Machine-learning estimates, not calculations

monoclinic HfO2, complex of a single La atom replacing Hf and one Ba atom in place of a host Hf atom at nearest-neighbour separation
functional: ML-estimated HSE06
binding energy when E_F lies at the host's own trapped hole's level: 0.12 eV